Approximate values from a learned model for materials that may not exist:

C12H40As2Hf3N8S8 [No. 2]
functional: ML-r2SCAN+rVV10 shifted to the HSE06 gap
direct optical absorption onset E_onset at 10 μm⁻¹: 4.01 eV

SrCaC7O16 [No. 160], Ca monovacancy
functional: ML-r2SCAN, against HSE06's band edges
deepest defect level measured from the nearest band edge: 2.19 eV

HfMoO2 [Pnma]
functional: ML-r2SCAN meta-GGA
CIE L*: 71.2

Ru2MoGa [No. 225]
functional: ML-r2SCAN meta-GGA
volume-normalised absorption cross-section of a small spherical particle in water over 400–700 nm: 5.83 μm²/μm³